Estimates, from a fitted model

Columns: ML-estimated bandgap [electronvolts]; ML-estimated Debye temperature [K]
RbLa1.95Al0.05Ag3Te5 = 1.30 162
Al₀.₆₄In₀.₁₁₉₆Sc₀.₀₁₀₄Ga₀.₂₃N = 4.23 710
K₈MnS₈Bi₂ = 1.77 199
LaYSSeO = 2.66 280
ZnTe₀.₀₂S₀.₉₈ = 3.52 338
NaPtSe3 = 1.31 174
KMn₀.₉₆Ba₀.₀₄NbO₄ = 2.70 405
As₃Ba₅BrO₁₂ = 4.90 304